# Output of a DFT surrogate for materials that may not exist (not simulated directly)

an ML model of the study of adsorption in HSE06+D4 (starting from r2SCAN's structures) run on trigonal CuGa2Rh3(01-12) surface [#164] finished: E_ads of CO (HSE06+D4) = -2.41 eV
ML-r²SCAN run on rhombohedral CoGeIn2O6 [#146] (remark: without LO-TO splitting) finished: top zone-centre optical mode = 659 1/cm
ML-r²SCAN run on tetragonal CaHg12Mg3Te16(100) surface [#119] finished: γ_surf = 0.19 J/m2
ML-r²SCAN run on cubic Ge3HoO12V3 [#216] finished: ε(0) = 18.2
ML-HSE06+SOC run on In0.5Al0.5As/In0.625Ga0.375P on GaAs0.1875Sb0.8125(001) (remark: this method failed a lab check) finished: VBM of the first layer relative to the second layer = -0.02 eV
ML-r²SCAN run on amorphous SiO2/HfO2 with an oxide layer of 75% Sr and 25% Dy (remark: a learned potential made the glass; this method failed a lab check; the HfO2 is largely crystalline) finished: ΔVt = -1.004 V
ML-r²SCAN run on smirnite (Bi2O5Te) finished: ε(0) = 32.6
ML-r²SCAN run on orthorhombic Al16Ir4Ni3RhSc8 [#38] finished: shear modulus = 64 GPa
ML-r2SCAN and r2SCAN+rVV10 run on triclinic As4Ba3In2 [#2] finished: ε∞ = 9.4
ML-r²SCAN run on orthorhombic AlCa11P9 [#45] finished: conduction-band effective mass = 1.85 m_0
ML-r2SCAN+rVV10 run on a-C72H28 (2.910 g/cc) (remark: a learned potential made the glass) finished: formation energy relative to the pure elements = 0.40 eV atom⁻¹
ML-r²SCAN run on amorphous SiO2/HfO2 stack with an oxide layer whose cations are 75% aluminum and 25% actinium (remark: a learned potential made the glass; this method failed a lab check; the HfO2 is largely crystalline) finished: ΔVt = -0.141 V
ML-r²SCAN run on tetragonal ClGd2LuSe4 [#123] finished: hole eff. mass = 0.56 m_0
ML-r²SCAN run on hexagonal AlHKP [#186] finished: shear modulus = 26.5 GPa
ML-r²SCAN run on hexagonal AgGeLa3Se7 [#173] (remark: without LO-TO splitting) finished: top zone-centre optical mode = 294 1/cm
ML-GGA-PBEsol run on SrSi4Rh6 [F-43m], (111) surface finished: γ_surf = 1.65 J/m2
ML-r²SCAN run on orthorhombic Ba2CaPd6Sb6Ti3 [#43], temperature: 300 finished: mean κ_lat at 300 K with no phonon–isotope scattering (r2SCAN phonon BTE) = 1.45 W/m·K
ML-r2SCAN, from the Fermi surface run on trigonal In2N3Sc2 [#164] finished: average plasma frequency ωp = 3.93 eV
ML-r2SCAN+rVV10 run on monoclinic Ba2O8Sr3Y2 [#5] finished: predicted band gap = 3.56 eV
ML-r²SCAN run on rhombohedral Mn4O12Sc3Sr [#166], neutral O vacancy (V_O), in the oxygen-rich limit finished: formation energy = 3.27 eV
ML-r²SCAN run on LiTlAg3Te2AuS2 [P1] finished: mean linear CTE at 300 K = 17.0 10⁻⁶/K
ML-HSE06 run on orthorhombic O7PbPdPr2 [#74] (remark: 4f levels left out) finished: predicted band gap = 1.89 eV
ML-r2SCAN with HSE06 band edges run on BaFePuO6 [P-31c], interstitial Fe, in the growth that favours it most (remark: further charges may be stable) finished: formation energy with the Fermi level at midgap = 0.58 eV
ML-r²SCAN run on rhombohedral Nb6Ti7 [#166], Nb–Ti antisite pair, charge: 0 finished: formation energy of a close antisite pair = 0.07 eV